trigonal Hf2Te10C5 in P-3m1
functional: ML-r2SCAN+rVV10
free-carrier plasma energy without interband screening: 1.45 eV

Nb12RhAu3 in F-43m
functional: ML-DFT (r2SCAN)
free-carrier plasma energy without interband screening: 2.50 eV